# Estimates from a network trained on simulations for real and hypothetical materials (not calculations)

Crystal & Space group & Case & Method & Remark & Result \\
\hline
amorphous Sb11Si12Se45Te32 & - & - & ML-r²SCAN with HSE06's shift & a learned potential made the glass; this method failed a lab check & predicted Tauc optical gap 1.01 eV \\
amorphous Zn44Sn36In20 oxide & - & - & ML-r²SCAN+rVV10 & a learned potential made the glass & modulus of elasticity 112 GPa \\
GaN with an amorphous B$_{0.6}$La$_{0.4}$O$_{1.5}$ overlayer & - & - & ML-r²SCAN with hybrid band edges & a learned potential made the glass; this method failed a lab check & conduction-edge offset (B$_{0.6}$La$_{0.4}$O$_{1.5}$ minus GaN) 2.97 eV \\
BaAu(SeO$_{3}$)$_{2}$ & C2/c & - & ML-r²SCAN & - & ε$_{∞}$ 3.83 \\
amorphous Si62La23Sr15 oxynitride with 23% N & - & - & ML-r²SCAN & a learned potential made the glass & ΔE$_{form}$ -2.73 eV atom⁻¹ \\
NiSi on top of 6H-SiC(000$\bar{1}$) & - & - & ML-r²SCAN & - & γ$_{int}$ 1.96 J/m2 \\
Fe2RhAl2 & I4/mmm & (100) surface & ML-r²SCAN & - & E$_{vac}$ − E$_{F}$ 4.21 eV \\
Fe$_{2}$BP$_{3}$O$_{12}$ & P6$_{3}$/m & (11$\bar{2}$0) surface plane, from the bulk band edges & ML-r²SCAN+U & - & VBM depth below vacuum 9.38 eV \\